Surrogate-model predictions for possibly hypothetical materials:

At the ML-r2SCAN meta-GGA level, the (10-10) surface plane of ThCuPSe (P3m1) shows a valence band maximum below the vacuum level of 4.87 eV.

According to ML-r2SCAN meta-GGA, the (0 0 1) surface plane of Bi7AlV24O72 (C2) has an E_surf of 0.43 J/m2.

According to ML-r²SCAN+rVV10 with HSE06 band edges, the orthorhombic La3TaO7 (100)/orthorhombic Ba2ZnBi2 (011) interface has a valence band lineup (La3TaO7 measured from Ba2ZnBi2) of -3.61 eV.

According to ML-r²SCAN+rVV10, BaLa2Te4 (I-42d) has an electron effective mass of 0.60 m_0.

According to ML-r2SCAN meta-GGA, La4In2Os15Au2 (Pmmn) has a bulk resistivity at room temperature of 104 μΩ cm.

At the ML-r2SCAN meta-GGA level, Al and Ni on each other's sites in ScNiAl2 (Cmcm) (charge: 0) shows a swap energy ΔE_swap for two nearby atoms of 1.77 eV.

At the ML-r2SCAN meta-GGA level, the (0 1 0) surface plane of Sc2Ir3C3Se3 (Pm) shows an E_surf of 0.77 J/m2.

According to ML-r2SCAN meta-GGA, non-crystalline SiO2–Al2O3 (98 mol% SiO2, 2 mol% Al2O3) (remark: a learned potential made the glass) has an energy of formation of -2.92 eV per atom.